Q: What does ML-HSE06 + spin-orbit coupling give for the interface of InAlAs (50% In) with In0.125Ga0.875As0.3125Sb0.6875, strained to ZnS (001)?
A: The estimated first layer's gap is 1.14 eV.

Q: What does ML-HSE06 + spin-orbit coupling give for the interface of MgSTe (56.25% Te) with MgS, strained to GaAs (001)?
A: The estimated first layer's gap is 2.01 eV.

Q: What does ML-HSE06 + spin-orbit coupling give for the interface of In0.4375Ga0.5625As0.6875P0.3125 with InGaSb (12.5% In), strained to GaAs0.1875Sb0.8125 (001)?
A: The estimated first layer's gap is 0.507 eV.

Q: What does ML-HSE06 + spin-orbit coupling give for the interface of InGaP (93.75% In) with InGaP (62.5% In), strained to Al0.5Ga0.5P (001)?
A: The estimated first layer's gap is 1.31 eV.

Q: What does ML-HSE06 + spin-orbit coupling give for the interface of AlAsP (6.25% P) with In0.4375Al0.375Ga0.1875P, strained to GaAs0.9375P0.0625 (001)?
A: The estimated first layer's gap is 1.98 eV.

Q: What does ML-HSE06 + spin-orbit coupling give for the interface of In0.75Al0.25As0.5625P0.4375 with MgSSe (6.25% Se), strained to GaAs (001)?
A: The estimated first layer's gap is 1.37 eV.

Q: What does ML-HSE06 + spin-orbit coupling give for the interface of GaSb with In0.1875Al0.5625Ga0.25As0.4375Sb0.5625, strained to In0.6875Al0.3125As (001)?
A: The estimated first layer's gap is 0.66 eV.

Task: estimate the ML-HSE06 + spin-orbit coupling result for In0.0625Ga0.9375As0.8125Sb0.1875/CdS on InP(001).
Answer: estimated first layer's gap 0.60 eV

Task: estimate the ML-HSE06 + spin-orbit coupling result for the interface of AlGaAs (50% Al) with AlP, strained to Al0.4375Ga0.5625P (001).
Answer: estimated first layer's gap 1.53 eV

Task: estimate the ML-HSE06 + spin-orbit coupling result for InAs0.5625P0.4375/Hg0.3125Cd0.6875Se on Al0.4375Ga0.5625As(001).
Answer: estimated first layer's gap 0.78 eV

Q: What does ML-HSE06 + spin-orbit coupling give for the interface of InAsP (50% P) with Al0.75Ga0.25As0.4375Sb0.5625, strained to InP (001)?
A: The estimated first layer's gap is 0.82 eV.

Q: What does ML-HSE06 + spin-orbit coupling give for the interface of ZnCdSe (37.5% Zn) with GaAs, strained to InP (001)?
A: The estimated first layer's gap is 1.60 eV.